Machine-learning estimates, not calculations

{"compound": "monoclinic hafnium dioxide", "system": "zirconium substitutional on hafnium adjacent to an interstitial hydrogen atom", "method": "surrogate HSE06", "binding energy (positive if they attract) (Zr_Hf(0) + H_i(-1) → Zr_Hf–H_i(-1)) [eV]": 0.11}
{"compound": "4H-carborundum", "space_group": "P6₃mc, #186", "system": "silver substitutional on carbon adjacent to an interstitial sodium atom", "method": "ML-predicted HSE06", "binding energy (positive if they attract) (Fermi level at mid-gap) [eV]": 1.22}
{"compound": "α-aluminium oxide", "space_group": "R-3c, #167", "system": "arsenic substitutional on oxygen adjacent to a silicon substitutional on aluminum", "method": "ML-HSE06", "binding energy (positive if they attract) (As_O(-1) + Si_Al(+1) → As_O–Si_Al(0)) [eV]": 1.24}
{"compound": "germanium", "system": "gallium substitutional adjacent to a tellurium substitutional", "method": "surrogate HSE06", "binding energy (positive if they attract) (Ga_Ge(-1) + Te_Ge(+2) → Ga_Ge–Te_Ge(+1)) [eV]": 0.83}
{"compound": "rutile TiO2", "space_group": "P42/mnm", "system": "Be on Ti's site next to Mg on Ti's site", "method": "estimated HSE06", "binding energy (positive if they attract) (between neutral defects) [eV]": 0.85}
{"compound": "gallium(III) arsenide", "system": "sodium substitutional on gallium adjacent to a sulfur substitutional on arsenic", "method": "ML-predicted HSE06", "binding energy (positive if they attract) (between neutral defects) [eV]": 2.27}
{"compound": "2H-WSe2", "space_group": "P63/mmc", "system": "Mo on W's site next to interstitial Li", "method": "ML-HSE06", "binding energy (positive if they attract) (Fermi level at the valence band's top) [eV]": -0.12}
{"compound": "elemental silicon", "system": "interstitial beryllium atom adjacent to an interstitial beryllium atom", "method": "ML-HSE06", "binding energy (positive if they attract) (between neutral defects) [eV]": 1.06}